Calculated results with some random noise added

CaF2 (Fm-3m), Sb atom at an interstitial site carrying total charge -1, fluorite-type; approximate HSE06 (remark: The lowest form's or the saddle's largest moves, in the smaller cell and then in HSE06, add up to over 0.8 Å, so HSE06's value is less sure); migration energy (in all three dimensions): 0.7 eV